Values estimated by a neural network (not first-principles results).

Compound & Space group & Case & Functional & Remark & Result \\
\hline
barium samarium platinum oxide (BaSm2PtO5) & #127 & point defect F(O), in the growth limit that most favours this defect & ML-r2SCAN with HSE06 band edges & further charges may be stable & defect formation energy with E$_{F}$ halfway between the VBM and CBM 1.20 eV \\
ordered Sr0.5Ca0.5CO3 & No. 26 & I atom occupying an O lattice site (IO), in the growth limit that most favours this defect & ML-r2SCAN with HSE06 band edges & further charges may be stable & defect formation energy with E$_{F}$ halfway between the VBM and CBM 3.84 eV \\
K2ZrSi3O9 & P63/m & P on Si's site, in the growth that favours it most & ML-r2SCAN with HSE06 band edges & further charges may be stable & defect formation energy with E$_{F}$ halfway between the VBM and CBM -0.22 eV \\
PbS & Fm-3m & Sb on Pb's site, in the growth that favours it most & ML-r2SCAN+rVV10 with HSE06 band edges & further charges may be stable & defect formation energy with E$_{F}$ halfway between the VBM and CBM 0.03 eV \\
Al2MoO6 & P42/mnm & interstitial H, in the growth that favours it most & ML-r2SCAN with HSE06 band edges & further charges may be stable & defect formation energy with E$_{F}$ halfway between the VBM and CBM -0.64 eV \\
trigonal MnNiSe$_{2}$ & P$\bar{3}$m1, No. 164 & $\mathrm{Se_{Ni}}$, at the allowed chemical potentials that minimize its formation energy & ML-r2SCAN+rVV10 with HSE06 band edges & further charges may be stable & defect formation energy with E$_{F}$ halfway between the VBM and CBM 2.00 eV \\
hexagonal TiSrSi$_{3}$O$_{9}$ & P$\bar{6}$c2, No. 188 & $\mathrm{Sm_{Sr}}$ & an ML model of the study of a defect (r2SCAN, against HSE06's band edges) & further charges may be stable & defect formation energy for a midgap Fermi level, minimized over the allowed atomic chemical potentials -0.41 eV \\
InGaP2 & P-4m2 & Sn on P's site & an ML model of the study of a defect (r2SCAN, against HSE06's band edges) & further charges may be stable & defect formation energy for a midgap Fermi level, minimized over the allowed atomic chemical potentials 1.32 eV \\
orthorhombic BeCu$_{2}$O$_{4}$ & Pnma, No. 62 & $\mathrm{V_{O}}$, at the allowed chemical potentials that minimize its formation energy & ML-r2SCAN with HSE06 band edges & further charges may be stable & defect formation energy with E$_{F}$ halfway between the VBM and CBM 1.02 eV \\
tetragonal Sn$_{2}$ZnMgAs$_{4}$ & I$\bar{4}$, No. 82 & $\mathrm{Sb_{Sn}}$ & an ML model of the study of a defect (r2SCAN+rVV10, against HSE06's band edges) & further charges may be stable & defect formation energy for a midgap Fermi level, minimized over the allowed atomic chemical potentials 0.57 eV \\
KAg3Cd(CN)6 & P312 & interstitial Ag, in the growth that favours it most & ML-r2SCAN with HSE06 band edges & further charges may be stable & defect formation energy with E$_{F}$ halfway between the VBM and CBM 0.88 eV \\
trigonal Rh$_{2}$Sc$_{4}$O$_{9}$ & P$\bar{3}$c1, No. 165 & $\mathrm{Sc_{i}}$, at the allowed chemical potentials that minimize its formation energy & ML-r2SCAN with HSE06 band edges & further charges may be stable & defect formation energy with E$_{F}$ halfway between the VBM and CBM 5.76 eV \\
monoclinic Ir$_{8}$Bi$_{3}$Sb$_{5}$Se$_{6}$S$_{2}$ & C2, No. 5 & $\mathrm{V_{Ir}}$, at the allowed chemical potentials that minimize its formation energy & ML-r2SCAN+rVV10 with HSE06 band edges & further charges may be stable & defect formation energy with E$_{F}$ halfway between the VBM and CBM 1.74 eV \\
tetragonal Zn$_{4}$CdO$_{5}$ & I$\bar{4}$m2, No. 119 & $\mathrm{Cl_{O}}$, at the allowed chemical potentials that minimize its formation energy & ML-r2SCAN with HSE06 band edges & further charges may be stable & defect formation energy with E$_{F}$ halfway between the VBM and CBM -0.25 eV \\
Al4B6O15 & R3 & Be on Al's site, in the growth that favours it most & ML-r2SCAN with HSE06 band edges & further charges may be stable & defect formation energy with E$_{F}$ halfway between the VBM and CBM 0.40 eV \\
NiSi64 & R-3m & interstitial H & an ML model of the study of a defect (r2SCAN, against HSE06's band edges) & further charges may be stable & defect formation energy for a midgap Fermi level, minimized over the allowed atomic chemical potentials 1.71 eV \\